ML estimates

Within ML-r²SCAN+rVV10, K$_3$Na$_3$AsAuO$_6$ (P2$_1$/m, #11) (for T = 300 K) is found to have a monoisotopic lattice thermal conductivity of 1.3 W/(m·K).
Ag$_2$MgGeO$_4$ (P2/m, #10) (temperature: 300) was studied in ML-r2SCAN, where its average lattice thermal conductivity κ$_L$ at 300 K without isotope scattering (Boltzmann transport equation, r2SCAN) equals 18 W/(m·K).
Within ML-r²SCAN+rVV10, Ac$_2$OTe$_2$ (Ibam, #72) (for T = 300 K) is found to have a monoisotopic lattice thermal conductivity of 2.0 W/(m·K).
Mg$_2$Zn$_2$SiBi$_2$Pt$_4$S$_{13}$ (Cm, #8) (for T = 300 K) was studied in ML-r²SCAN+rVV10, where its monoisotopic lattice thermal conductivity equals 2.6 W/(m·K).
Within ML-r²SCAN+rVV10, K$_3$AgS$_2$ (Ibam, #72) is found to have an average lattice thermal conductivity κ$_L$ at 300 K without isotope scattering (Boltzmann transport equation, r2SCAN) of 1.2 W/(m·K).
Sr$_2$FeAlO$_5$ (P2$_1$/m, #11) (for T = 300 K) was studied in ML-r²SCAN+U, where its monoisotopic lattice thermal conductivity equals 2.9 W/(m·K).
Within ML-r²SCAN+rVV10, Cs$_2$HgSnS$_4$ (Fddd, #70) (temperature: 300) is found to have an average lattice thermal conductivity κ$_L$ at 300 K without isotope scattering (Boltzmann transport equation, r2SCAN) of 0.4 W/(m·K).
Within ML-r2SCAN, cubic spinel ZnAl$_2$S$_4$ is found to have an average lattice thermal conductivity κ$_L$ at 300 K without isotope scattering (Boltzmann transport equation, r2SCAN) of 12 W/(m·K).
Within ML-r²SCAN+rVV10, Na2PrCl5 (Pnma) (at 300 K) is found to have a monoisotopic lattice thermal conductivity of 0.8 W/(m·K).
Within ML-r²SCAN+rVV10, Al8CO14 (Pmc21) is found to have an average lattice thermal conductivity κ$_L$ at 300 K without isotope scattering (Boltzmann transport equation, r2SCAN) of 17 W/(m·K).
Ca$_2$MgCdSe$_4$ (P1, #1) was studied in ML-r2SCAN, where its average lattice thermal conductivity κ$_L$ at 300 K without isotope scattering (Boltzmann transport equation, r2SCAN) equals 1.7 W/(m·K).
Within ML-r2SCAN, AcZnSnH (P3m1, #156) is found to have an average lattice thermal conductivity κ$_L$ at 300 K without isotope scattering (Boltzmann transport equation, r2SCAN) of 7 W/(m·K).
Within ML-r2SCAN, K$_3$LiSi$_4$ (Pnma, #62) (for T = 300 K) is found to have a monoisotopic lattice thermal conductivity of 0.6 W/(m·K).
Within ML-r2SCAN, MgAl$_2$Si$_3$O$_{10}$ (P$\bar{1}$, #2) (for T = 300 K) is found to have a monoisotopic lattice thermal conductivity of 10 W/(m·K).
Ba2Sb3 (P21/c) (at 300 K) was studied in ML-r2SCAN, where its monoisotopic lattice thermal conductivity equals 0.8 W/(m·K).
MgTa$_6$O$_{16}$ (P1, #1) (temperature: 300) was studied in ML-r2SCAN, where its average lattice thermal conductivity κ$_L$ at 300 K without isotope scattering (Boltzmann transport equation, r2SCAN) equals 4 W/(m·K).
Ba$_2$SiTe$_2$Se$_2$ (P2$_1$/m, #11) (for T = 300 K) was studied in ML-r²SCAN+rVV10, where its monoisotopic lattice thermal conductivity equals 0.9 W/(m·K).
Within ML-r2SCAN, RbSbB$_2$O$_6$ (Cc, #9) (for T = 300 K) is found to have a monoisotopic lattice thermal conductivity of 1.8 W/(m·K).
HgInGaSe$_2$S$_2$ (C2, #5) (temperature: 300) was studied in ML-r²SCAN+rVV10, where its average lattice thermal conductivity κ$_L$ at 300 K without isotope scattering (Boltzmann transport equation, r2SCAN) equals 1.5 W/(m·K).
Zn3ScLaO6 (R3m) was studied in ML-r2SCAN, where its average lattice thermal conductivity κ$_L$ at 300 K without isotope scattering (Boltzmann transport equation, r2SCAN) equals 9 W/(m·K).
Within ML-r²SCAN+rVV10, C11H10Br2N4 (C2/c) is found to have an average lattice thermal conductivity κ$_L$ at 300 K without isotope scattering (Boltzmann transport equation, r2SCAN) of 1.3 W/(m·K).
CaCuSn$_4$O$_{10}$ (P4/ncc, #130) (for T = 300 K) was studied in ML-r2SCAN, where its monoisotopic lattice thermal conductivity equals 4 W/(m·K).
CoPN$_2$ (Pna2$_1$, #33) (for T = 300 K) was studied in ML-r2SCAN, where its monoisotopic lattice thermal conductivity equals 33 W/(m·K).
Within ML-r²SCAN+rVV10, ScSeI (P2/c, #13) (for T = 300 K) is found to have a monoisotopic lattice thermal conductivity of 2.8 W/(m·K).
Cs$_2$MgSnTe$_4$ (Pca2$_1$, #29) (temperature: 300) was studied in ML-r²SCAN+rVV10, where its average lattice thermal conductivity κ$_L$ at 300 K without isotope scattering (Boltzmann transport equation, r2SCAN) equals 0.4 W/(m·K).
K$_3$Rb$_2$Na$_{10}$B$_5$S$_{15}$ (P2$_1$/c, #14) (temperature: 300) was studied in ML-r²SCAN+rVV10, where its average lattice thermal conductivity κ$_L$ at 300 K without isotope scattering (Boltzmann transport equation, r2SCAN) equals 0.5 W/(m·K).
Within ML-r2SCAN, InThSbO$_6$ (C222$_1$, #20) is found to have an average lattice thermal conductivity κ$_L$ at 300 K without isotope scattering (Boltzmann transport equation, r2SCAN) of 6 W/(m·K).
Within ML-r²SCAN+rVV10, TlMgF$_3$ fluoroperovskite (for T = 300 K) is found to have a monoisotopic lattice thermal conductivity of 2.9 W/(m·K).
CaLa$_2$SnO$_6$ (P2$_1$/c, #14) was studied in ML-r²SCAN+rVV10, where its average lattice thermal conductivity κ$_L$ at 300 K without isotope scattering (Boltzmann transport equation, r2SCAN) equals 3 W/(m·K).
Within ML-r2SCAN, Zr$_2$SnGeO$_8$ (P2$_1$, #4) (for T = 300 K) is found to have a monoisotopic lattice thermal conductivity of 6 W/(m·K).
Within ML-r2SCAN, BaSr$_4$Co$_2$N$_4$ (P2$_1$2$_1$2$_1$, #19) (for T = 300 K) is found to have a monoisotopic lattice thermal conductivity of 1.9 W/(m·K).
Rb$_3$NbAs$_{12}$Se$_{13}$ (Cc, #9) (for T = 300 K) was studied in ML-r²SCAN+rVV10, where its monoisotopic lattice thermal conductivity equals 0.29 W/(m·K).